Surrogate-model predictions

crystal  theory  work of separation [J/m^2]
orthorhombic AlGaN2(110) [wurtzite (10-10)] on orthorhombic MgSiN2(100)  estimated r2SCAN+rVV10  4.3
tetragonal CuAlS2(110) on cubic InAs(110)  estimated r2SCAN+rVV10  0.5
P4/mmm PdHg(101) on Fm-3m Co2MnSi(211)  estimated r2SCAN+rVV10  2.7
hexagonal WN(0001) on monoclinic Pt6Si5(001)  estimated r2SCAN+rVV10  4.7